Surrogate-model predictions

We ran ML-HSE06 on Sc substituting for C in the first coordination shell of Sc on the C sublattice in 4H-SiC (remark: shallow levels aren't counted) and found that its ε(+2/+1) above the valence band maximum is 1.01 eV.

We ran ML-HSE06 on a complex of tungsten replacing a zirconium atom and a missing hafnium atom in HfZrO4 (space group Pc) (an ordered alloy) and found that its fixed-charge binding energy (q = -2) is 1.94 eV.

We ran ML-estimated HSE06 on a single Sn atom replacing Al in the first coordination shell of substitutional Ge on the Al site in α-Al2O3 (space group R-3c) and found that its neutral binding energy is 1.45 eV.

When the H_i defect paired with one Mg atom in place of a host Ge atom at nearest-neighbour distance in rutile GeO2 is calculated with ML-predicted HSE06 (remark: shallow levels aren't counted), the transition level above valence band (+1/0) is 0.54 eV.